compound; theory; remark; CBO (second layer relative to the first layer) [eV]
SiGe (65.625% Ge)/SiGe (87.5% Ge) heterojunction, strained to Si0.5Ge0.5 (001); ML-HSE06 + spin-orbit coupling; this method failed a lab check; 0.1
In0.375Ga0.625As0.0625Sb0.9375/InAlSb (56.25% In) heterojunction, strained to GaSb (001); ML-HSE06 + spin-orbit coupling; this method failed a lab check; 0.5
SiGe (96.875% Ge)/SiGe (71.875% Ge) heterojunction, strained to In0.875Al0.125As (001); ML-HSE06 + spin-orbit coupling; this method failed a lab check; 0.0
Al0.0625Ga0.9375As0.3125P0.6875/Al0.5Ga0.5As0.375P0.625 on AlP(001); ML-HSE06 + spin-orbit coupling; this method failed a lab check; -0.3
Ge/GaAsP (18.75% P) heterojunction, strained to InP (110); ML-HSE06 + spin-orbit coupling; this method failed a lab check; 0.1
GaAs0.0625Sb0.9375/In0.6875Ga0.3125As on InP(001); ML-HSE06 + spin-orbit coupling; this method failed a lab check; -0.9
In0.25Al0.125Ga0.625As/Al0.625Ga0.375As on GaAs(001); ML-HSE06 + spin-orbit coupling; this method failed a lab check; 0.4
AlGaSb (93.75% Al)/In0.1875Al0.125Ga0.6875Sb heterojunction, strained to InP (001); ML-HSE06 + spin-orbit coupling; this method failed a lab check; 0.0
SiSn (3.125% Sn)/SiGe (37.5% Ge) heterojunction, strained to GaAs (001); ML-HSE06 + spin-orbit coupling; this method failed a lab check; 0.2
AlAs0.625P0.375/Cd0.4375Mg0.5625S on InP(001); ML-HSE06 + spin-orbit coupling; this method failed a lab check; 0.0
In0.0625Ga0.9375As0.875P0.125/InAlAs (25% In) heterojunction, strained to GaAs (001); ML-HSE06 + spin-orbit coupling; this method failed a lab check; 0.2
InGaSb (50% In)/InP heterojunction, strained to In0.125Al0.875Sb (110); ML-HSE06 + spin-orbit coupling; this method failed a lab check; -0.6
AlAsP (25% P)/ZnMgSe (56.25% Zn) heterojunction, strained to In0.875Ga0.125As (001); ML-HSE06 + spin-orbit coupling; this method failed a lab check; 0.2
InAlP (56.25% In)/Ge heterojunction, strained to Ge0.9Sn0.1 (110); ML-HSE06 + spin-orbit coupling; this method failed a lab check; -0.4
InGaAs (87.5% In)/In0.3125Al0.6875As0.9375P0.0625 heterojunction, strained to CdSe0.75Te0.25 (001); ML-HSE06 + spin-orbit coupling; this method failed a lab check; 0.9
In0.8125Al0.125Ga0.0625As/In0.625Al0.375As0.8125Sb0.1875 on InP(001); ML-HSE06 + spin-orbit coupling; this method failed a lab check; 0.4
In0.375Al0.4375Ga0.1875Sb/ZnTe heterojunction, strained to GaSb (001); ML-HSE06 + spin-orbit coupling; this method failed a lab check; 0.3
In0.1875Al0.0625Ga0.75As/Al0.9375Ga0.0625As on GaAs(001); ML-HSE06 + spin-orbit coupling; this method failed a lab check; 0.3
GaAsP (62.5% P)/InAlP (75% In) heterojunction, strained to AlAs0.625P0.375 (001); ML-HSE06 + spin-orbit coupling; this method failed a lab check; -0.1
InAs/In0.125Al0.5625Ga0.3125Sb heterojunction, strained to Al0.75Ga0.25Sb (001); ML-HSE06 + spin-orbit coupling; this method failed a lab check; 1.4
SiGe (25% Ge)/SiGe (18.75% Ge) heterojunction, strained to Si (001); ML-HSE06 + spin-orbit coupling; this method failed a lab check; 0.0
AlGaAs (12.5% Al)/CdSe heterojunction, strained to In0.4375Ga0.5625As (001); ML-HSE06 + spin-orbit coupling; this method failed a lab check; -0.5
InGaAs (25% In)/InAlAs (56.25% In) heterojunction, strained to GaAs (001); ML-HSE06 + spin-orbit coupling; this method failed a lab check; 0.3
InGaP (37.5% In)/AlGaAs (62.5% Al) heterojunction, strained to Ge (110); ML-HSE06 + spin-orbit coupling; this method failed a lab check; 0.1
Al0.0625Ga0.9375As0.6875P0.3125/Hg0.3125Zn0.6875Se0.375Te0.625 heterojunction, strained to GaAs (001); ML-HSE06 + spin-orbit coupling; this method failed a lab check; -0.3
AlAs/GaAsP (68.75% P) heterojunction, strained to GaAs0.125P0.875 (001); ML-HSE06 + spin-orbit coupling; this method failed a lab check; 0.5
ZnTe/Hg0.6875Cd0.3125Se on Zn0.375Cd0.625Se(001); ML-HSE06 + spin-orbit coupling; this method failed a lab check; -1.6
AlAs/AlGaSb (12.5% Al) heterojunction, strained to InP (001); ML-HSE06 + spin-orbit coupling; this method failed a lab check; 0.3
GaAs0.5625Sb0.4375/Al0.125Ga0.875As0.625P0.375 on GaAs(110); ML-HSE06 + spin-orbit coupling; this method failed a lab check; 0.2
In0.1875Al0.0625Ga0.75As/GaAs heterojunction, strained to GaP (001); ML-HSE06 + spin-orbit coupling; this method failed a lab check; 0.2
In0.1875Al0.0625Ga0.75Sb/AlGaSb (37.5% Al) heterojunction, strained to In0.3125Ga0.6875Sb (001); ML-HSE06 + spin-orbit coupling; this method failed a lab check; 0.3
AlGaAs (12.5% Al)/In0.375Al0.625As0.4375Sb0.5625 heterojunction, strained to InAs0.75P0.25 (110); ML-HSE06 + spin-orbit coupling; this method failed a lab check; 1.0